Estimates for ideal, clean interfaces

According to ML-predicted r²SCAN+rVV10, the I4/mmm Bi2O2Se(103)/I4/mmm Bi2O2Te(103) interface has an ideal work of separation of 1.2 J/m².
At the ML-predicted r²SCAN+rVV10 level, the C2/m Hf2Te(100)/Fm-3m Ir(111) interface shows an ideal work of separation of 3.6 J/m².
At the ML-predicted r²SCAN+rVV10 level, P63/mmc Co(10-10) on Pm-3m TmIn3(100) shows an ideal work of separation of 2.7 J/m².
According to ML-predicted r²SCAN+rVV10, the Fd-3m YPt2(100)/P63/mmc Ru(10-11) interface has an ideal work of separation of 3.7 J/m².
According to ML-predicted r²SCAN+rVV10, the I41/amd GdVO4(110)/P-3m1 CaMg2N2(0001) interface has an ideal work of separation of 1.1 J/m².
According to ML-predicted r²SCAN+rVV10, the Fm-3m PbF2(111)/R-3m RbLaO2(0001) interface has an ideal work of separation of 0.2 J/m².
At the ML-predicted r²SCAN+rVV10 level, the P-3m1 Ag2F(10-10)/I4/mcm Ta2B(001) interface shows an ideal work of separation of 3.4 J/m².
According to ML-predicted r²SCAN+rVV10, Al3Sc(111) on MoC(10−10) (tungsten carbide structure) (remark: this method has passed no lab check, and failed one on pairs that react) has an ideal work of separation of 3.6 J/m².
At the ML-predicted r²SCAN+rVV10 level, the P63/mmc RhTe(10-10)/Pnma SrY2O4(100) interface (remark: this method failed a lab check: work of separation) shows an ideal work of separation of 0.5 J/m².
At the ML-predicted r²SCAN+rVV10 level, Zn(0001)/Nb2O5(111) (remark: this method failed a lab check: a work of adhesion's change between two substrates) shows an ideal work of separation of 0.5 J/m².
According to ML-predicted r²SCAN+rVV10, the Pnma IrGe(001)/Pm-3m PrMg(100) interface has an ideal work of separation of 3.4 J/m².
According to ML-predicted r²SCAN+rVV10, the P4/mmm CuAu(001)/Pm-3m PrCd(100) interface has an ideal work of separation of 3 J/m².